Estimates for ideal, clean interfaces

a film of hexagonal NbSi2(0001) on hexagonal MnTe(0001) was studied in ML-predicted r2SCAN+rVV10 (remark: this method failed a lab check: work of separation), where its work of separation equals 1.17 J/m².